Machine-learning estimates, not calculations

formula	space group	case	functional	migration barrier [eV]
In2O3	Ia-3	Zn migration by the interstitial mechanism, bixbyite, charge 0	ML-estimated HSE	0.69
Al2O3	C2/m	Li migration by the vacancy mechanism, θ-phase, on Al's site, paired with a vacancy of Al, charge -5	estimated HSE	2.15